Machine-learning estimates, not calculations

We ran ML-estimated DFT-HSE06 on the vacancy–nickel complex (V_Hf–Ni_i) in monoclinic hafnium dioxide (remark: shallow levels aren't counted) and found that its trap level Et − Ev (2+/+) is 0.94 eV.